About these data: all values are estimated by a machine-learned model of the named method and are neither calculated nor measured. Some random noise has been added.

The separation energy per unit area (after relaxation, impurity kept on the side that minimizes the energy) obtained with ML-r2SCAN for the Fe(110)/Al-terminated LiAlO2(101) (γ-LiAlO2 type) junction incorporating 1/4 ML of N (remark: not checked against measurements) is 1.3 J m⁻².
The ML-r2SCAN number for the relaxed work of adhesion of Rh(001) deposited over Mn at a dose of 4.7e14 cm^-2 on HfO2(001) (tetragonal zirconia structure) (remark: not checked against measurements) is 1.37 J m⁻².
Our ML-r²SCAN+rVV10 estimate of the relaxed separation energy per unit area for Nb-terminated NbB2(0001) (aluminium diboride type) coated with Cu(111), with 12.0 atoms of Cl per square nanometre at the boundary (remark: this method has passed no lab check, and failed one on pairs that react) is 0.48 J m⁻².
Question: For Y(0001) on Ta2C(01-11) (anti-CdI2 type) with an amount of O equivalent to 2/3 ML where the two meet (remark: not checked against measurements), what is the relaxed adhesion energy (work per area to split the interface, minimized over which surface keeps the impurity) in ML-r2SCAN? Answer: 1.67 J m⁻².
The work of separation (relaxed, with the impurity staying on whichever surface gives the lower energy) obtained with ML-r²SCAN+rVV10 for the Au(111)-on-Nb-terminated NbB2(0001) (aluminium diboride type) interface carrying 12.0 atoms/nm² of Mg (remark: this method has passed no lab check, and failed one on pairs that react) is about 3.3 J m⁻².
The ML-HSE06 data give the association energy (positive means attraction) for neutral pair from neutral constituents for a nearest-neighbor Sn_Ge–Co_i pair in zinc-blende Si0.5Ge0.5 (alloy in an ordered configuration) as about 0.01 eV.
For 1L MoTe2 containing Mn occupying one Te site and a single Cu adatom as nearest neighbours (remark: all defects neutral), ML-HSE06 gives the defect-pair binding energy as about 0.97 eV.
The predicted relaxed interfacial work of separation for Sn(100) on LiTaO3(11-20) (lithium niobate type) with 2.5 atoms of O per square nanometre between them (remark: this method failed a lab check: a work of adhesion's change between two substrates), using ML-r²SCAN+rVV10, is 1.0 J m⁻².
Our ML-HSE06 estimate of the complex binding energy (neutral pair from neutral constituents, positive if bound) for Fe on Cd's site next to Ni on Cd's site in zinc-blende CdTe (F-43m) is 0.87 eV.
With the ML-HSE06 functional, the pairing energy (positive = bound) for neutral defects for H on N's site next to interstitial Co in h-BN (P63/mmc) works out to about 5.6 eV.
For an interstitial Cr atom located at the Si(100)/Zr2Cu (relaxed from COD 1524981) boundary (remark: an idealized interface), the minimum segregation energy (interface minus semiconductor interior, at the most favourable site) expected from ML-r2SCAN is -2.44 eV.
ML-r2SCAN | ScGe (CrB type) on Si(110) with one Ti atom in an interstitial position at the interface (remark: an idealized interface) | dopant segregation energy (positive if the dopant prefers the semiconductor interior to every interface site) | -2.24 eV
In the case of substitutional Al at the interface of Si(100) with an overlayer of HfH2 (relaxed from COD 2310961) (remark: an idealized interface), the segregation energy per atom (most stable interface position minus a position inside the semiconductor) from ML-r2SCAN is -1.4 eV.
At the ML-HSE06 level, the binding energy (positive if they attract) (between neutral defects) for a substitutional molybdenum impurity adjacent to an oxygen interstitial in Si is 0.2 eV.
The ML-HSE06 complex binding energy (neutral defects, isolated defects minus complex) for the (Ni$_{Si}$–Bi$_{Si}$) defect complex in Si-I is 1.7 eV.
As for Ta at an interstitial site where ZrB12 meets Si(110) (remark: an idealized interface), the dopant segregation energy (best interface site relative to the semiconductor interior, negative if the interface is preferred) with ML-r2SCAN comes out at about -2.39 eV.
